crystal  space group  theory  Im ε_inter at ħω = 0.75 eV
La5Y6Sb3TeSe5  P4/mmm  ML-r2SCAN meta-GGA  13.3